Estimates for ideal, clean interfaces

Within ML-estimated r²SCAN+rVV10, molybdenum phosphide (0001)/tetrairon nitride (111) is found to have a work of interfacial separation of 5.29 J m-2.
Within ML-estimated r²SCAN+rVV10, rhodium(111)/potassium cuprate(III) (010) (remark: this method failed a lab check: work of separation) is found to have a work of interfacial separation of 0.38 J m-2.
Within ML-estimated r²SCAN+rVV10, nickel(111)/sodium bifluoride (01-12) (remark: this method failed a lab check: work of separation) is found to have a work of interfacial separation of 0.39 J m-2.
barium tritelluride (100)/strontium nitride bromide (0001) was studied in ML-estimated r²SCAN+rVV10, where its work of interfacial separation equals 0.34 J m-2.
yttrium monosilicide (010)/nickel disilicide (111) was studied in ML-estimated r²SCAN+rVV10, where its work of interfacial separation equals 2.06 J m-2.
Within ML-estimated r²SCAN+rVV10, yttrium oxyfluoride (0001)/tellurium dioxide (110) is found to have a work of interfacial separation of 0.48 J m-2.
TmMg(110)/RbLuSe2(0001) was studied in ML-estimated r²SCAN+rVV10 (remark: this method failed a lab check: work of separation), where its work of interfacial separation equals 0.26 J m-2.
Within ML-estimated r²SCAN+rVV10, tin monoxide (001)/Cd2GeAs4(001) is found to have a work of interfacial separation of 0.34 J m-2.